Hg0.5625Mg0.4375Se0.1875Te0.8125/CdTe heterostructure, (001) orientation, at the in-plane lattice constant of CdTe by ML-HSE06 + spin-orbit coupling (remark: this method failed a lab check) => electron barrier from the first layer into the second 0.43 eV
Al0.6875Ga0.3125As/In0.375Al0.625As0.75Sb0.25 heterostructure, (001) orientation, at the in-plane lattice constant of In0.875Al0.125P by ML-HSE06 + spin-orbit coupling (remark: this method failed a lab check) => electron barrier from the first layer into the second 0.03 eV
In0.8125Al0.1875As/In0.5Al0.4375Ga0.0625As0.875Sb0.125 heterostructure, (001) orientation, at the in-plane lattice constant of GaSb by ML-HSE06 + spin-orbit coupling (remark: this method failed a lab check) => electron barrier from the first layer into the second 0.30 eV
ZnTe/CdS0.4375Se0.5625 heterostructure, (001) orientation, at the in-plane lattice constant of Zn0.125Cd0.875Se by ML-HSE06 + spin-orbit coupling (remark: this method failed a lab check) => electron barrier from the first layer into the second -1.37 eV
InAs0.5625P0.4375/In0.5Al0.5As0.875P0.125 heterostructure, (001) orientation, at the in-plane lattice constant of GaSb by ML-HSE06 + spin-orbit coupling (remark: this method failed a lab check) => electron barrier from the first layer into the second 0.47 eV
GaAs0.125Sb0.875/InAs on In0.75Al0.25As(001) by ML-HSE06 + spin-orbit coupling (remark: this method failed a lab check) => electron barrier from the first layer into the second -0.84 eV
In0.1875Ga0.8125P0.8125Sb0.1875/Al0.5625Ga0.4375As on Al0.0625Ga0.9375As(001) by ML-HSE06 + spin-orbit coupling (remark: this method failed a lab check) => electron barrier from the first layer into the second 0.05 eV
In0.25Al0.75As0.625P0.375/ZnS0.3125Te0.6875 heterostructure, (001) orientation, at the in-plane lattice constant of InP by ML-HSE06 + spin-orbit coupling (remark: this method failed a lab check) => electron barrier from the first layer into the second 0.18 eV
Al0.5Ga0.5As/In0.1875Ga0.8125P heterostructure, (001) orientation, at the in-plane lattice constant of GaAs by ML-HSE06 + spin-orbit coupling (remark: this method failed a lab check) => electron barrier from the first layer into the second -0.17 eV
GaP0.6875Sb0.3125/In0.375Ga0.625As0.9375Sb0.0625 on GaAs(110) by ML-HSE06 + spin-orbit coupling (remark: this method failed a lab check) => electron barrier from the first layer into the second -0.59 eV
InAs/In0.4375Ga0.5625As0.75Sb0.25 on GaSb(001) by ML-HSE06 + spin-orbit coupling (remark: this method failed a lab check) => electron barrier from the first layer into the second 0.17 eV
Zn0.375Cd0.625Se/GaSb heterostructure, (001) orientation, at the in-plane lattice constant of InP by ML-HSE06 + spin-orbit coupling (remark: this method failed a lab check) => electron barrier from the first layer into the second 0.72 eV